Output of a DFT surrogate for possibly hypothetical materials (not simulated directly):

With ML-r²SCAN, we obtain for Cu4PdZn4 in I4/mmm, No. 139 an interband ε2 (5 eV) of 6.08.
With ML-r²SCAN+rVV10 with HSE06 band edges, we obtain for Pt (100) (Fm-3m) on a ZnSnSb2 (100) (I-42d) substrate (remark: this method failed a lab check) a hole barrier of -0.06 eV.
Calculations on Gd4PtS in F-43m with ML-r²SCAN yield a cohesive energy of 5.26 eV/atom.
Calculations on ZnMgTe2 in Cm with ML-r²SCAN and r²SCAN+rVV10 yield a refractive index of 2.48.
Calculations on CoLa2O6Sr in P-1, No. 2 with ML-r²SCAN+U yield a magnetic moment of 0.000 μB per atom.
With ML-r²SCAN with HSE06 band edges, we obtain for a Te self-interstitial (Te_i) in ordered Cd0.25Zn0.75Te in P-43m, No. 215 (remark: further charges may be stable) a transition level below conduction band (+1/0) of 1.65 eV.
With ML-r²SCAN, we obtain for SrIn3 in P63/mmc a Debye temperature of 138 K.
With ML-r²SCAN, we obtain for CuAsF4 in P-1 a Poisson ratio of 0.262.
Calculations on Al3Mg2Rh in P63/mmc, No. 194 with ML-r²SCAN yield a states at Fermi level with spin-orbit coupling of 0.391 per eV per atom.
With ML-r²SCAN, we obtain for GaGeLa2 in P21/m, No. 11 a mean sound speed of 2.76 km/s.
With ML-HSE, we obtain for the (001) surface plane of O9TmZr4 in P1, No. 1 (from the bulk band edges) (remark: 4f levels left out) an electron affinity of 2.18 eV.
With ML-r²SCAN+rVV10, we obtain for InSe5SnSr2 in Cmc21, No. 36 a volume of 27.3 Å³ per atom.